Estimates, from a fitted model

# ML-estimated fundamental band gap [eV]; ML-estimated total thermal conductivity [W/(cm K)]; ML-estimated formation enthalpy [eV/atom]; ML-estimated Debye temperature [K]
Co3S4O10Cl2 (space group C2/m) is 3.7 0.0262 -1.25 310
Tl2MnGe3O9 is 2.8 0.0184 -1.69 304
AsEuMgO is 1.0 0.0297 -2.10 306
BaF1.75Cl0.25 is 8.7 0.0238 -4.05 273
BiCo3(InO3)4 is 1.7 0.0301 -1.56 426
C4H2PdN4 is 3.6 0.0337 0.29 198
PrFe2AgSe5 is 0.51 0.0099 -0.85 199
F7Sn3 is 4.5 0.0120 -2.40 189
Ni2S4Sn is 0.9 0.0298 -0.50 323
tetragonal BiOBr0.68I0.32 (space group P4/nmm) is 2.0 0.0087 -1.13 160
As5B3Co2 is 0.46 0.197 -0.19 497
Be3As2 is 1.3 0.162 -0.28 495
EuCl0.1F2.9 is 4.2 0.0248 -4.02 322
PrBiSSeO is 0.55 0.0121 -1.80 216
BCa2Cl2O3Rb is 6.8 0.0206 -2.90 279
RbSmBeF6 (space group P21/m) is 9.9 0.0152 -3.86 290